Approximate values from a learned model for materials that may not exist (not calculations).

1. AgNb₃Se₆ [No. 193]: ML-DFT (r2SCAN) root-mean-square Fermi velocity 2.76 ×10⁵ m/s